Estimates for ideal, clean interfaces

ML-estimated r2SCAN+rVV10 run on LiRhO2(10-14) with a Ba2ZnO3(010) overlayer finished: work of separation = 0.77 J/m²
ML-estimated r2SCAN+rVV10 run on I4/mcm Ta2B(001) on P6222 NbSi2(0001) finished: work of separation = 4.55 J/m²